1. non-crystalline Lu16.2La14.6Hf5.8Si1.9O61.5: ML-r2SCAN+rVV10 (remark: a learned potential made the glass) formation energy per atom -3.72 eV per atom
2. amorphous Ge43Sb16Se41: ML-r2SCAN+rVV10 (remark: a learned potential made the glass) formation energy per atom -0.06 eV per atom
3. non-crystalline silicon-tellurium-sulfur (3 at.% Si, 40 at.% Te and 57 at.% S): ML-r2SCAN+rVV10 (remark: a learned potential made the glass) formation energy per atom 0.06 eV per atom
4. non-crystalline Lu38.5B4.3O43.5N13.7: ML-r2SCAN+rVV10 (remark: a learned potential made the glass) formation energy per atom -3.09 eV per atom
5. non-crystalline titanium-indium-tellurium-selenium (36 at.% Ti, 12 at.% In, 30 at.% Te and 22 at.% Se): ML-r2SCAN+rVV10 (remark: a learned potential made the glass) formation energy per atom -0.60 eV per atom
6. non-crystalline B27Si16.6O22N34.4: ML-r2SCAN+rVV10 (remark: a learned potential made the glass) formation energy per atom -1.57 eV per atom
7. non-crystalline Si19.3Na9.1Ca6.7Ta4.3O60.6: ML-r2SCAN+rVV10 (remark: a learned potential made the glass) formation energy per atom -2.95 eV per atom
8. non-crystalline Sc30Zn18.4O27.9N23.7: ML-r2SCAN+rVV10 (remark: a learned potential made the glass) formation energy per atom -2.21 eV per atom
9. non-crystalline Ta20.9Bi10.8O68.4: ML-r2SCAN+rVV10 (remark: a learned potential made the glass) formation energy per atom -2.59 eV per atom
10. non-crystalline tungsten-silicon-boron (26 at.% W, 51 at.% Si and 23 at.% B): ML-r2SCAN meta-GGA (remark: a learned potential made the glass) formation energy per atom 0.21 eV per atom
11. amorphous iron-aluminum-boron (73 at.% Fe, 4 at.% Al and 23 at.% B): ML-r2SCAN meta-GGA (remark: a learned potential made the glass) formation energy per atom -0.01 eV per atom
12. non-crystalline indium-germanium-arsenic (13 at.% In, 58 at.% Ge and 29 at.% As): ML-r2SCAN+rVV10 (remark: a learned potential made the glass) formation energy per atom 0.04 eV per atom
13. non-crystalline Hf23.3B12O64.7: ML-r2SCAN+rVV10 (remark: a learned potential made the glass) formation energy per atom -3.38 eV per atom
14. non-crystalline Hf31.2Ba9.3O35.1N24.4: ML-r2SCAN+rVV10 (remark: a learned potential made the glass) formation energy per atom -2.78 eV per atom
15. non-crystalline SiC2.704 (density 2.180 g/cm³): ML-r2SCAN+rVV10 (remark: a learned potential made the glass) formation energy per atom 0.55 eV per atom
16. non-crystalline Hf23.5Ca23.5O18.6N34.5: ML-r2SCAN+rVV10 (remark: a learned potential made the glass) formation energy per atom -2.12 eV per atom
17. amorphous Zr51Nb49 oxide: ML-r2SCAN+rVV10 (remark: a learned potential made the glass) formation energy per atom -3.24 eV per atom
18. non-crystalline zirconium-silicon-tellurium (5 at.% Zr, 23 at.% Si and 72 at.% Te): ML-r2SCAN+rVV10 (remark: a learned potential made the glass) formation energy per atom -0.02 eV per atom
19. non-crystalline Pb20.5Ti19.7O59.8: ML-r2SCAN+rVV10 (remark: a learned potential made the glass) formation energy per atom -2.48 eV per atom
20. non-crystalline Zn26.8In10.9Al7.7O54.6: ML-r2SCAN+rVV10 (remark: a learned potential made the glass) formation energy per atom -1.91 eV per atom
21. non-crystalline Si25.8W5.7O68.6: ML-r2SCAN+rVV10 (remark: a learned potential made the glass) formation energy per atom -2.78 eV per atom
22. non-crystalline magnesium-aluminum-hydrogen (49 at.% Mg, 30 at.% Al and 21 at.% H, density 2.037 g/cm³): ML-r2SCAN+rVV10 (remark: a learned potential made the glass) formation energy per atom 0.00 eV per atom
23. amorphous Hf39Ta25La23Al13 oxide: ML-r2SCAN+rVV10 (remark: a learned potential made the glass) formation energy per atom -3.52 eV per atom
24. amorphous Ge56B26Se18: ML-r2SCAN+rVV10 (remark: a learned potential made the glass) formation energy per atom 0.08 eV per atom